Estimates for ideal, clean interfaces

Pnma FeB(110) on I4/mmm Ba2PbO4(001)
functional: estimated r2SCAN+rVV10
remark: this method failed a lab check: work of separation
W_sep: 1.28 J m-2

MoS2 (0001) (R3m)/AlSb (111)B (F-43m)
functional: estimated r2SCAN+rVV10
W_sep: 0.27 J m-2

VB (111) (Cmcm)/Na (110) (Im-3m)
functional: estimated r2SCAN+rVV10
W_sep: 1.32 J m-2

ZrC (100) (Fm-3m)/AgInSe2 (110) (I-42d)
functional: estimated r2SCAN+rVV10
remark: this method failed a lab check: work of separation
W_sep: 0.85 J m-2

W5Si3-type Mo5Si3 (101)/TiAl (101) interface
functional: estimated r2SCAN+rVV10
remark: this method has passed no lab check, and failed one on pairs that react
W_sep: 4.04 J m-2

HfH2 (101) (I4/mmm)/Nb3S4 (11-20) (P63/m)
functional: estimated r2SCAN+rVV10
W_sep: 1.39 J m-2

Ta2GaC (0001) (P63/mmc)/SrCN2 (11-20) (R-3m)
functional: estimated r2SCAN+rVV10
remark: this method failed a lab check: work of separation
W_sep: 1.19 J m-2

Au(001) on MgB2(10−11) (aluminium diboride structure)
functional: estimated r2SCAN+rVV10
remark: this method has passed no lab check, and failed one on pairs that react
W_sep: 2.53 J m-2

CuS2 (100) (Pa-3)/ScGe (010) (Cmcm)
functional: estimated r2SCAN+rVV10
W_sep: 2.06 J m-2

Hf (0001) (P63/mmc)/NbGa3 (101) (I4/mmm)
functional: estimated r2SCAN+rVV10
W_sep: 3.64 J m-2

Au (100) (Fm-3m)/TiS2 (0001) (P-3m1)
functional: estimated r2SCAN+rVV10
remark: this method failed a lab check: work of separation
W_sep: 1.11 J m-2

P-43m Cu3VSe4(100) on Fm-3m MgSe(100)
functional: estimated r2SCAN+rVV10
W_sep: 0.83 J m-2